At the ML-r2SCAN shifted to the HSE06 gap level, Ag1 Ca1 F6 Sb1 (space group P3m1, No. 156) shows a refractive index for 589 nm light polarised parallel to the c-axis of 1.6.